Estimated by a model fitted to DFT

Compound & Functional & Remark & Work of separation [J/m²] \\
\hline
P63/mmc Mg(10-11) grown on Fd-3m PrMg2(100) & ML-predicted r2SCAN+rVV10 & - & 1.63 \\
Pm-3m TiTc(110) on Cmcm BaZnOS(010) & ML-predicted r2SCAN+rVV10 & this method failed a lab check: work of separation & 1.4 \\
P21212 Pd7Se4(010) grown on P4/mbm Hf3Si2(100) & ML-predicted r2SCAN+rVV10 & - & 4.04 \\
P6/mmm AlB2(0001) on I4/mmm TiAl3(112) & ML-predicted r2SCAN+rVV10 & - & 3.35 \\
Ni(111) on NbB(111) (CrB structure) & ML-predicted r2SCAN+rVV10 & this method has passed no lab check, and failed one on pairs that react & 4.63 \\
R-3m Sb(0001) grown on Pm-3m TlCl(100) & ML-predicted r2SCAN+rVV10 & this method failed a lab check: work of separation & 0.25 \\
F-43m GaAs(100) on Pm-3m CsPbCl3(100) & ML-predicted r2SCAN+rVV10 & - & 0.65 \\
P63/mmc Nb2AlC(10-10) grown on F-43m GaN(110) & ML-predicted r2SCAN+rVV10 & this method failed a lab check: work of separation & 2.19 \\
Cmmm Ta5B6(010) grown on Pm-3m LaPb3(100) & ML-predicted r2SCAN+rVV10 & - & 2.78 \\
Pnma Cr3C(011) grown on Cmcm HfSi2(010) & ML-predicted r2SCAN+rVV10 & - & 4.27 \\
Pnma HfSi(001) grown on F-43m ZnS(111)A & ML-predicted r2SCAN+rVV10 & this method failed a lab check: work of separation & 1.3 \\
Fm-3m YP(100) grown on Cmcm ZrSi2(001) & ML-predicted r2SCAN+rVV10 & - & 1.26 \\
Fm-3m ErSb(100) on P4/nmm AcOCl(001) & ML-predicted r2SCAN+rVV10 & this method failed a lab check: work of separation & 0.83 \\
Pm-3m HoHg(100) grown on I-4 Cu2ZnSnSe4(100) & ML-predicted r2SCAN+rVV10 & this method failed a lab check: work of separation & 2.99 \\
I-4 ZnAl2Te4(100) on I-42d CuAlTe2(001) & ML-predicted r2SCAN+rVV10 & - & 1.43 \\
6H SiC(0001)B grown on R-3m B6P(0001) & ML-predicted r2SCAN+rVV10 & - & 5.79 \\